Machine-learning estimates for known or invented materials (not first-principles results):

When monolayer HfS2 on Zn(0001) is calculated with ML-r2SCAN+rVV10 with HSE06 band edges (remark: this method failed a lab check), the Schottky barrier to the conduction band is 0.27 eV. When the Mg (10-10)–monolayer SnSe interface is calculated with ML-r2SCAN+rVV10 with HSE06 band edges (remark: this method failed a lab check), the Schottky barrier to the conduction band is 0.37 eV. When the As (01-12)–monolayer SnO interface is calculated with ML-r2SCAN+rVV10 with HSE06 band edges (remark: this method failed a lab check), the Schottky barrier to the conduction band is 2.11 eV. We ran ML-r2SCAN+rVV10 with HSE06 band edges on monolayer WS2 on Bi(01-12) (remark: this method failed a lab check) and found that its Schottky barrier to the conduction band is 0.52 eV. We ran ML-r2SCAN+rVV10 with HSE06 band edges on the Pt (110)–monolayer antimonene interface (remark: this method failed a lab check) and found that its Schottky barrier to the conduction band is 0.96 eV. We ran ML-r2SCAN+rVV10 with HSE06 band edges on the graphite–monolayer PdSe<sub>2</sub> interface (remark: this method failed a lab check) and found that its Schottky barrier to the conduction band is 0.99 eV. We ran ML-r2SCAN+rVV10 with HSE06 band edges on the Re (10-10)–monolayer MoTe<sub>2</sub> interface (remark: this method failed a lab check) and found that its Schottky barrier to the conduction band is 0.69 eV. We ran ML-r2SCAN+rVV10 with HSE06 band edges on the Cu (111)–monolayer PdS<sub>2</sub> interface (remark: this method failed a lab check) and found that its Schottky barrier to the conduction band is 0.58 eV. We ran ML-r2SCAN+rVV10 with HSE06 band edges on the ZrSiTe–monolayer GaS interface (remark: this method failed a lab check) and found that its Schottky barrier to the conduction band is 1.33 eV. When monolayer InSe on Re(0001) is calculated with ML-r2SCAN+rVV10 with HSE06 band edges (remark: this method failed a lab check), the Schottky barrier to the conduction band is 0.68 eV. We ran ML-r2SCAN+rVV10 with HSE06 band edges on monolayer MoSi2N4 on VS2 (remark: this method failed a lab check) and found that its Schottky barrier to the conduction band is 1.86 eV. When the Rh (110)–monolayer WSSe (S side down) interface is calculated with ML-r2SCAN+rVV10 with HSE06 band edges (remark: this method failed a lab check), the Schottky barrier to the conduction band is 0.77 eV. When the Au (100)–monolayer PtS<sub>2</sub> interface is calculated with ML-r2SCAN+rVV10 with HSE06 band edges (remark: this method failed a lab check), the Schottky barrier to the conduction band is 0.91 eV. When the AuIn<sub>2</sub> (111)–monolayer phosphorene interface is calculated with ML-r2SCAN+rVV10 with HSE06 band edges (remark: this method failed a lab check), the Schottky barrier to the conduction band is 0.37 eV. When the PtTe–monolayer GaS interface is calculated with ML-r2SCAN+rVV10 with HSE06 band edges (remark: this method failed a lab check), the Schottky barrier to the conduction band is 1.18 eV. When the Ni (111)–monolayer HfS<sub>2</sub> interface is calculated with ML-r2SCAN+rVV10 with HSE06 band edges (remark: this method failed a lab check), the Schottky barrier to the conduction band is 0.36 eV. We ran ML-r2SCAN+rVV10 with HSE06 band edges on the Ti (10-11)–monolayer SnS<sub>2</sub> interface (remark: this method failed a lab check) and found that its Schottky barrier to the conduction band is 0.81 eV. When the In (001)–monolayer ZrS<sub>3</sub> interface is calculated with ML-r2SCAN+rVV10 with HSE06 band edges (remark: this method failed a lab check), the Schottky barrier to the conduction band is 0.07 eV. We ran ML-r2SCAN+rVV10 with HSE06 band edges on the RuAl (110)–monolayer WSSe (Se side down) interface (remark: this method failed a lab check) and found that its Schottky barrier to the conduction band is 1.00 eV. When the Pt (110)–monolayer MoS<sub>2</sub> interface is calculated with ML-r2SCAN+rVV10 with HSE06 band edges (remark: this method failed a lab check), the Schottky barrier to the conduction band is 0.89 eV. We ran ML-r2SCAN+rVV10 with HSE06 band edges on the TiTe<sub>2</sub>–monolayer InSe interface (remark: this method failed a lab check) and found that its Schottky barrier to the conduction band is 0.92 eV. When the Re (0001)–monolayer MoSi<sub>2</sub>N<sub>4</sub> interface is calculated with ML-r2SCAN+rVV10 with HSE06 band edges (remark: this method failed a lab check), the Schottky barrier to the conduction band is 0.29 eV. When the NbSe<sub>2</sub>–monolayer ZrNCl interface is calculated with ML-r2SCAN+rVV10 with HSE06 band edges (remark: this method failed a lab check), the Schottky barrier to the conduction band is 1.13 eV. When the Cd (10-10)–monolayer ZrSe<sub>3</sub> interface is calculated with ML-r2SCAN+rVV10 with HSE06 band edges (remark: this method failed a lab check), the Schottky barrier to the conduction band is 0.36 eV. We ran ML-r2SCAN+rVV10 with HSE06 band edges on the CoSi<sub>2</sub> (110)–monolayer phosphorene interface (remark: this method failed a lab check) and found that its Schottky barrier to the conduction band is 0.58 eV. We ran ML-r2SCAN+rVV10 with HSE06 band edges on the Au (110)–monolayer BiOCl interface (remark: this method failed a lab check) and found that its Schottky barrier to the conduction band is -0.09 eV. When the Sn (100)–monolayer PtSe<sub>2</sub> interface is calculated with ML-r2SCAN+rVV10 with HSE06 band edges (remark: this method failed a lab check), the Schottky barrier to the conduction band is 0.71 eV. When monolayer antimonene on NiSi2(111) is calculated with ML-r2SCAN+rVV10 with HSE06 band edges (remark: this method failed a lab check), the Schottky barrier to the conduction band is 0.89 eV. We ran ML-r2SCAN+rVV10 with HSE06 band edges on the Au (100)–monolayer PdS<sub>2</sub> interface (remark: this method failed a lab check) and found that its Schottky barrier to the conduction band is 0.56 eV. When the Os (0001)–monolayer MoSi<sub>2</sub>N<sub>4</sub> interface is calculated with ML-r2SCAN+rVV10 with HSE06 band edges (remark: this method failed a lab check), the Schottky barrier to the conduction band is 0.99 eV. When the Ta (111)–monolayer ZrS<sub>2</sub> interface is calculated with ML-r2SCAN+rVV10 with HSE06 band edges (remark: this method failed a lab check), the Schottky barrier to the conduction band is 0.61 eV. We ran ML-r2SCAN+rVV10 with HSE06 band edges on monolayer ZrNCl on RhTe2 (remark: this method failed a lab check) and found that its Schottky barrier to the conduction band is 0.50 eV.